Q: What does ML-r²SCAN give for monoclinic CeTh₇O₁₆ (C2/m) (at 300 K)?
A: The monoisotopic lattice thermal conductivity is 7.6 W/(m·K).

Task: estimate the ML-r²SCAN result for B2CN2 (P3m1) (temperature: 300).
Answer: isotope-pure κph at T = 300 K, averaged over directions (BTE, r2SCAN) 323 W/(m·K)

Task: estimate the ML-r²SCAN+rVV10 result for tetragonal zirconium tetrafluoride (I4/mmm).
Answer: isotope-pure κph at T = 300 K, averaged over directions (BTE, r2SCAN) 5.6 W/(m·K)

Q: What does ML-r²SCAN+D4 give for orthorhombic Si₂OS (Pmc2₁)?
A: The isotope-pure κph at T = 300 K, averaged over directions (BTE, r2SCAN) is 14.1 W/(m·K).